Rough figures, taken from calculations and perturbed at random.

If you need the lowest energy found at a separation of 4.54 Å relative to the nearest-neighbor pair (charge state -1) for the Li_{Ga}–S_{N} complex in wurtzite GaN (P63mc, #186), approximate DFT (r2SCAN) gives about 1.09 eV.
For N on S's site next to Re on Mo's site in 2H-MoS2 (P63/mmc), we find the approximate DFT (r2SCAN) lowest energy found at a separation of 4.61 Å relative to the nearest-neighbor pair (charge state 0) to be 0.27 eV.
If you need the lowest energy found at a separation of 4.05 Å relative to the nearest-neighbor pair (charge state 0) for the F_{O}–N_{O} complex in monoclinic ZrO2 (P21/c, #14), approximate DFT (r2SCAN) gives about 0.0 eV.
Approximate DFT (r2SCAN) lowest energy found at a separation of 4.52 Å relative to the nearest-neighbor pair (charge state 0) for the Ga_{Si}–Sb_{Si} complex in c-Si: 0.42 eV.
In this work, the lowest energy found at a separation of 4.54 Å relative to the nearest-neighbor pair (charge state +1) for the B_{Ga}–S_{N} complex in α-GaN at the approximate DFT (r2SCAN) level is about 0.68 eV.
Turning to the Ba_{Hf}–V_{O} complex in monoclinic HfO2, the approximate DFT (r2SCAN) lowest energy found at a separation of 3.73 Å relative to the nearest-neighbor pair (charge state 0) amounts to about 2.65 eV.
Approximate DFT (r2SCAN) predicts the lowest energy found at a separation of 3.53 Å relative to the nearest-neighbor pair (charge state +1) for F on O's site next to Ge on Si's site in alpha-quartz SiO2 (P3221) to be 0.3 eV.
